Estimates from a network trained on simulations for possibly hypothetical materials.

We ran ML-r²SCAN on CdSnCs2F6 (No. 225) and found that its r²SCAN bandgap excluding SOC is 3.32 eV.
When CsBaSBr (R3m) is calculated with ML-r²SCAN, the r²SCAN bandgap excluding SOC is 3.27 eV.
When RbAgGa2Cl8 (P-3) is calculated with ML-r²SCAN, the r²SCAN bandgap excluding SOC is 3.66 eV.
When C17H14AgIN2O5 (No. 11) is calculated with ML-r²SCAN, the r²SCAN bandgap excluding SOC is 2.00 eV.
When Cu2Rb3CsAs2 (No. 6) is calculated with ML-r²SCAN, the r²SCAN bandgap excluding SOC is 1.19 eV.
We ran ML-r²SCAN on La3ThO5N (P21/m) and found that its r²SCAN bandgap excluding SOC is 2.48 eV.
We ran ML-r²SCAN on NaFeCdS2 (P3m1) and found that its r²SCAN bandgap excluding SOC is 0.63 eV.
We ran ML-r²SCAN on CuRb2Cl3 (No. 62) and found that its r²SCAN bandgap excluding SOC is 2.59 eV.
When SnCaSe2 (No. 26) is calculated with ML-r²SCAN, the r²SCAN bandgap excluding SOC is 0.48 eV.
We ran ML-r²SCAN on C6H5N3OSe (No. 4) and found that its r²SCAN bandgap excluding SOC is 2.28 eV.
We ran ML-r²SCAN on C5H10F2P2 (No. 15) and found that its r²SCAN bandgap excluding SOC is 4.81 eV.
When TlBiO2 (C2/c) is calculated with ML-r²SCAN, the r²SCAN bandgap excluding SOC is 1.58 eV.
We ran ML-r²SCAN on AuICl (No. 12) and found that its r²SCAN bandgap excluding SOC is 0.54 eV.
We ran ML-r²SCAN on PaGaO4 (No. 88) and found that its r²SCAN bandgap excluding SOC is 3.23 eV.
When Sr2Ba3AsAtN2 (No. 4) is calculated with ML-r²SCAN, the r²SCAN bandgap excluding SOC is 1.22 eV.
When AuAs2NpO8 (C2/m) is calculated with ML-r²SCAN, the r²SCAN bandgap excluding SOC is 0.74 eV.
We ran ML-r²SCAN on C9H13InN4S4 (No. 2) and found that its r²SCAN bandgap excluding SOC is 3.53 eV.
When Sn4SrTe5 (No. 71) is calculated with ML-r²SCAN, the r²SCAN bandgap excluding SOC is 0.51 eV.
When Pb2CaO2Br2 (C2/m) is calculated with ML-r²SCAN, the r²SCAN bandgap excluding SOC is 2.92 eV.
We ran ML-r²SCAN on Si11H11FN2O (No. 4) and found that its r²SCAN bandgap excluding SOC is 2.79 eV.
We ran ML-r²SCAN on GaInTl2Be2Cl8 (No. 148) and found that its r²SCAN bandgap excluding SOC is 3.74 eV.
We ran ML-r²SCAN on Hf2Ta2Nb4Zn2O21 (C2221) and found that its r²SCAN bandgap excluding SOC is 3.19 eV.
We ran ML-r²SCAN on ScHCl2 (No. 194) and found that its r²SCAN bandgap excluding SOC is 3.36 eV.
When SrBr2 (Pnnm) is calculated with ML-r²SCAN, the r²SCAN bandgap excluding SOC is 5.20 eV.